Estimates from a network trained on simulations for possibly hypothetical materials.

[ML-DFT-r2SCAN] AlGa (Cmme): stiffness matrix element C66 = 17.8 GPa
[ML-DFT-r2SCAN] La3Ni6Mg5 (No. 71): ⟨ε2^inter⟩ (800–2500 nm) = 42.4